{"formula": "Fm-3m Au(110) on Cmcm CsCuO(100)", "xc": "ML-r2SCAN+rVV10 with HSE06 band edges", "remark": "this method failed a lab check", "electron barrier [eV]": 1.40}
{"formula": "metallic rhodium", "case": "Nb at infinite dilution", "xc": "ML-DFT (r2SCAN)", "heat of solution from its element [eV]": -2.01}
{"formula": "Zr2IrPd2Zn", "sg": "Amm2", "xc": "ML-DFT (LDA)", "bulk modulus [GPa]": 190}
{"formula": "Cr3Bi3TeW2O18", "sg": "P4_2nm", "xc": "ML-hybrid DFT (HSE06)", "estimated band gap [eV]": 2.03}
{"formula": "Ag3Sb on AlGaN2(000-1)", "xc": "ML-r2SCAN with HSE06 band edges", "remark": "this method failed a lab check", "electron barrier [eV]": 3.08}
{"formula": "ScSn2 deposited on GaAs(001)", "xc": "ML-DFT (r2SCAN)", "interface energy [J/m²]": -0.01}
{"formula": "K2Pt3Te4", "sg": "Fmmm", "xc": "ML-HSE06 with spin-orbit coupling", "estimated band gap [eV]": 0.99}
{"formula": "FrRbF2", "sg": "Pnma", "case": "(101) surface", "xc": "ML-DFT (r2SCAN)", "ionization potential [eV]": 5.12}
{"formula": "BaNiP2O7", "sg": "P-1", "case": "interstitial O, in the growth that favours it most", "xc": "ML-r2SCAN with HSE06 band edges", "remark": "further charges may be stable", "formation energy with Fermi level in mid gap [eV]": 2.58}
{"formula": "Lu deposited on GaSb(110)", "xc": "ML-DFT (r2SCAN)", "interface energy [J/m²]": -2.16}
{"formula": "amorphous B46Na28Si19Ge7 oxide", "xc": "ML-DFT (r2SCAN)", "remark": "a learned potential made the glass", "static dielectric constant": 5.17}
{"formula": "β-In0.5Al1.5O3–β-Ga1.75In0.25O3 heterointerface grown on β-Ga2O3(−201)", "xc": "an ML model of a dielectric-dependent hybrid with spin–orbit coupling", "remark": "this method failed a lab check", "hole barrier from the first layer into the second [eV]": -0.20}